{"compound": "orthorhombic intermetallic Pd5NiTi4", "space_group": "No. 47", "method": "ML-DFT (r2SCAN)", "cohesive energy including spin-orbit coupling [eV per atom]": 4.94}
{"compound": "monoclinic lithium barium cerium oxide (Li2Ba2CeO5)", "space_group": "No. 12", "method": "ML-DFT (r2SCAN)", "cohesive energy including spin-orbit coupling [eV per atom]": 5.41}
{"compound": "orthorhombic Ir1 N1 Si1", "space_group": "No. 38", "method": "ML-DFT (r2SCAN)", "cohesive energy including spin-orbit coupling [eV per atom]": 5.91}
{"compound": "tetragonal intermetallic TiRhAg", "space_group": "No. 107", "method": "ML-DFT (r2SCAN)", "cohesive energy including spin-orbit coupling [eV per atom]": 4.66}
{"compound": "Y2InTc3NiGe8", "space_group": "P-1", "method": "ML-DFT (r2SCAN)", "cohesive energy including spin-orbit coupling [eV per atom]": 4.67}
{"compound": "monoclinic radium calcium fluoride (RaCa2F6)", "space_group": "No. 7", "method": "ML-DFT (r2SCAN)", "cohesive energy including spin-orbit coupling [eV per atom]": 5.33}
{"compound": "NbCo5Ga4", "space_group": "P4/mmm", "method": "ML-DFT (r2SCAN)", "cohesive energy including spin-orbit coupling [eV per atom]": 4.24}
{"compound": "orthorhombic Nb2 P6 Si6 Ta1 Zr3", "space_group": "No. 21", "method": "ML-DFT (r2SCAN)", "cohesive energy including spin-orbit coupling [eV per atom]": 5.58}
{"compound": "orthorhombic intermetallic VAgBi", "space_group": "No. 62", "method": "ML-r2SCAN+rVV10", "cohesive energy including spin-orbit coupling [eV per atom]": 3.26}
{"compound": "TiNbFeRu", "space_group": "P4mm", "method": "ML-DFT (r2SCAN)", "cohesive energy including spin-orbit coupling [eV per atom]": 5.80}
{"compound": "tetragonal intermetallic Ru2HfAl", "space_group": "No. 123", "method": "ML-DFT (r2SCAN)", "cohesive energy including spin-orbit coupling [eV per atom]": 6.29}
{"compound": "hexagonal intermetallic BaAu6Zn6", "space_group": "No. 191", "method": "ML-DFT (r2SCAN)", "cohesive energy including spin-orbit coupling [eV per atom]": 2.82}
{"compound": "orthorhombic Mn1 O5 Sb1 Y1", "space_group": "No. 61", "method": "ML-DFT (r2SCAN)", "cohesive energy including spin-orbit coupling [eV per atom]": 5.44}
{"compound": "rhombohedral Al1 O6 Sr2 Te1", "space_group": "No. 166", "method": "ML-DFT (r2SCAN)", "cohesive energy including spin-orbit coupling [eV per atom]": 5.11}
{"compound": "rhombohedral silver scandium fluoride (Ag7ScF12)", "space_group": "No. 148", "method": "ML-DFT (r2SCAN)", "cohesive energy including spin-orbit coupling [eV per atom]": 3.49}
{"compound": "hexagonal intermetallic Ti5PtW3", "space_group": "No. 193", "method": "ML-DFT (r2SCAN)", "cohesive energy including spin-orbit coupling [eV per atom]": 5.96}
{"compound": "orthorhombic intermetallic AmHf6Cu2", "space_group": "No. 44", "method": "ML-DFT (r2SCAN)", "cohesive energy including spin-orbit coupling [eV per atom]": 5.16}
{"compound": "tetragonal Nb3 O2 Te9", "space_group": "No. 139", "method": "ML-r2SCAN+rVV10", "cohesive energy including spin-orbit coupling [eV per atom]": 4.01}
{"compound": "orthorhombic titanium hydride (Ti3H)", "space_group": "No. 63", "method": "ML-DFT (r2SCAN)", "cohesive energy including spin-orbit coupling [eV per atom]": 4.33}
{"compound": "monoclinic sodium lanthanum platinum oxide (NaLa2PtO6)", "space_group": "No. 14", "method": "ML-DFT (r2SCAN)", "cohesive energy including spin-orbit coupling [eV per atom]": 5.52}
{"compound": "tetragonal Ag4 As2 K7 Na1 Sb2", "space_group": "No. 122", "method": "ML-r2SCAN+rVV10", "cohesive energy including spin-orbit coupling [eV per atom]": 2.43}
{"compound": "monoclinic intermetallic In2NiRhAu4", "space_group": "No. 7", "method": "ML-DFT (r2SCAN)", "cohesive energy including spin-orbit coupling [eV per atom]": 3.73}
{"compound": "SrInAs4", "space_group": "F-43m", "method": "ML-DFT (r2SCAN)", "cohesive energy including spin-orbit coupling [eV per atom]": 2.96}
{"compound": "La8Mn4Co3AsPd6Se21", "space_group": "R-3m", "method": "ML-r2SCAN+rVV10", "cohesive energy including spin-orbit coupling [eV per atom]": 4.69}